Estimates, from a fitted model

Columns: ML-estimated elastic constant C44 [GPa]; ML-estimated mean atomic volume [Å³/atom]
lithium magnesium phosphide (LiMgP3): 34, 18.2
GaAsS4 (space group P3121): 22, 24
Li3TaI8O24: 22, 14.4
NbGeGa: 80, 16.1
Sb7W3: 68, 22
intermetallic Nb4.2Fe8.8: 90, 13.2
intermetallic MgRh7: 160, 14.0
Ge(CrO4)2: 23, 13.7
CrCO: 73, 9.6
intermetallic Ag0.97Au0.03: 46, 17.1
intermetallic TmFe6Al6: 72, 14.0
intermetallic PrHoAl2Pd8: 54, 16.7
Mg0.92Mn0.08O2H2: 23, 8.2
strontium barium oxide (Sr0.92Ba0.08O): 54, 17.4
Tm0.97Y0.03PO4: 77, 11.7
intermetallic Mo0.97Rh0.03: 110, 15.5